Estimates for ideal, clean interfaces

- Ta(110)/cubic perovskite-type SrVO3(110) stack: ML-predicted r²SCAN+rVV10 (remark: this method has passed no lab check, and failed one on pairs that react) work of separation 2.7 J m⁻²